| Compound | Space group | Theory | Remark | Result |
|---|---|---|---|---|
| ScAu3Rh3 intermetallic | Pmmn | ML-DFT (r2SCAN) | without LO-TO splitting | highest optical phonon frequency at Γ 241 cm-1 |
| film of Ru(0001) on ZnAl2O4(001) | - | ML-r²SCAN+rVV10 with HSE06 band edges | - | n-type Schottky barrier 2.68 eV |